Neural-network predictions for materials that may not exist (not first-principles results):

compound; space group; method; shear modulus G [GPa]
SrNi6As4; P-6m2; ML-r²SCAN; 49
Ca2GeSe4; Cmmm; ML-r2SCAN+rVV10; 24
cubic Y₄Ge₃; I-43d, cubic; ML-r2SCAN+rVV10; 47
monoclinic AgMg₂GaTe₄; Cm, monoclinic; ML-r2SCAN+rVV10; 13